# Values estimated by a neural network for possibly hypothetical materials (not first-principles results)

ML-r²SCAN+rVV10 run on rhombohedral Rb2HgMnBr6 (R-3, No. 148) finished: electron effective mass m* = 0.30 m0